# Learned estimates of DFT results for real and hypothetical materials (not first-principles results)

With ML-r2SCAN+rVV10 shifted to the HSE06 gap, we obtain for C12H16Br4O6S (P21) a theoretical maximum power conversion efficiency of a 0.5 μm thick solar cell from direct absorption of 0.0 %.
Calculations on Ag2YF5 (Immm) with ML-r2SCAN+U shifted to the HSE06 gap yield a theoretical maximum power conversion efficiency of a 0.5 μm thick solar cell from direct absorption of 0.3 %.